# Approximate values from a learned model for real and hypothetical materials (not first-principles results)

With ML-DFT-r2SCAN, we obtain for CaHg3F8 (Pm-3m) a shear modulus of elasticity of 25.1 GPa.
Calculations on AgTa4NaRb2O12 (Amm2, orthorhombic) with ML-DFT-r2SCAN yield a shear modulus of elasticity of 92 GPa.
With ML-r²SCAN+rVV10, we obtain for Tl2ZnLa6 (P-62m, hexagonal) a shear modulus of elasticity of 16.8 GPa.
Calculations on Mo2Sc2GeSi (Pmn21, orthorhombic) with ML-DFT-r2SCAN yield a shear modulus of elasticity of 78 GPa.
With ML-DFT-r2SCAN, we obtain for In4FeMnN6 (R3m, rhombohedral) a shear modulus of elasticity of 50 GPa.
Calculations on Zr2Ba3S7 (P21/m, monoclinic) with ML-r²SCAN+rVV10 yield a shear modulus of elasticity of 26.9 GPa.
Calculations on TiP2RuPb3 (P-6, hexagonal) with ML-r²SCAN+rVV10 yield a shear modulus of elasticity of 26.1 GPa.
Calculations on W2V7Cs3O23 (P3m1, trigonal) with ML-r²SCAN+rVV10 yield a shear modulus of elasticity of 25.0 GPa.
With ML-DFT-r2SCAN, we obtain for TcNbTi10Pb12O36 (Fmm2, orthorhombic) a shear modulus of elasticity of 46.1 GPa.
With ML-r²SCAN+rVV10, we obtain for MgP4O6F10 (P-1) a shear modulus of elasticity of 10.7 GPa.
Calculations on PbMgNa2 (Cmcm, orthorhombic) with ML-DFT-r2SCAN yield a shear modulus of elasticity of 14.7 GPa.
Calculations on Rb2Ni(SeO4)2·6H2O (P21/c) with ML-DFT-r2SCAN yield a shear modulus of elasticity of 10.2 GPa.
Calculations on ZrNi2Ga3 (P6/mmm) with ML-DFT-r2SCAN yield a shear modulus of elasticity of 82 GPa.
With ML-r²SCAN+U, we obtain for KZnBr3·2H2O (P21/c, monoclinic) a shear modulus of elasticity of 5.7 GPa.
With ML-r²SCAN+U+rVV10, we obtain for manganese orthotellurate (R3, rhombohedral) a shear modulus of elasticity of 53 GPa.
Calculations on Zr2KSbTe2 (P-3m1, trigonal) with ML-r²SCAN+rVV10 yield a shear modulus of elasticity of 29.9 GPa.
With ML-r²SCAN+rVV10, we obtain for In2CsSbAs (Pmmn, orthorhombic) a shear modulus of elasticity of 13.1 GPa.
Calculations on Al8Mg3La (P3m1, trigonal) with ML-DFT-r2SCAN yield a shear modulus of elasticity of 32.7 GPa.
With ML-r²SCAN+U, we obtain for MoY2SbO8 (Cmmm, orthorhombic) a shear modulus of elasticity of 84 GPa.
Calculations on Ta3CuGe6N12 (P63/mcm, hexagonal) with ML-DFT-r2SCAN yield a shear modulus of elasticity of 58 GPa.
Calculations on WAlKSi2N5 (P4/mmm, tetragonal) with ML-r²SCAN+rVV10 yield a shear modulus of elasticity of 63 GPa.
With ML-DFT-r2SCAN, we obtain for Y4Ti3O12 (P1) a shear modulus of elasticity of 75 GPa.
Calculations on AuPt5Ni2Ga (I4mm, tetragonal) with ML-DFT-r2SCAN yield a shear modulus of elasticity of 69 GPa.
With ML-DFT-r2SCAN, we obtain for Th2AlP (Cmcm) a shear modulus of elasticity of 43.5 GPa.